Rough figures, taken from calculations and perturbed at random

crystal & symmetry & system & theory & result \\
\hline
MgO & Fm-3m & vacancy of Mg next to interstitial H & approximate hybrid DFT (HSE06) & E$_{bind}$ (energy cost of separating the pair) for (V$_{Mg}$–H$_{i}$)$^{-3}$ from V$_{Mg}^{-2}$ + H$_{i}^{-1}$ -0.44 eV \\
SiC & F-43m & Mo hopping between interstitial positions, 3C, q=+1, unpaired electrons: 1 & approximate DFT (r2SCAN) & migration barrier for 3D percolation 1.68 eV \\